Surrogate-model predictions for real and hypothetical materials (not calculations).

MnHfNbO₆ in P4₂nm by ML-r2SCAN+U => estimated least direct gap 1.32 eV